Surrogate-model predictions

monoclinic ZrO2, 1NN complex of one Ba atom in place of a host Zr atom with the N_O substitutional defect by ML-HSE06 → energy released by the reaction Ba_Zr(-2) + N_O(+2) → Ba_Zr–N_O(0) 1.82 eV
zinc-blende SiC, H_C substitutional defect in the first coordination shell of Sn on the Si sublattice by ML-estimated HSE06 → neutral complex dissociation energy 1.07 eV
polar orthorhombic HfO2, Cr interstitial beside a missing O atom by surrogate HSE06 → association energy for v_O(0) + Cr_i(-1) → v_O–Cr_i(-1) 1.3 eV
diamond cubic Si in Fd-3m, interstitial Fe next to interstitial vanadium (V, which isn't a vacancy) by ML-HSE06 → binding energy Eb (neutral defects, positive if bound) 0.74 eV
alpha-Al2O3 in R-3c, La_Al-O_Al complex by ML-predicted HSE06 (remark: shallow levels aren't counted) → transition level above valence band (-1/-2) 4.92 eV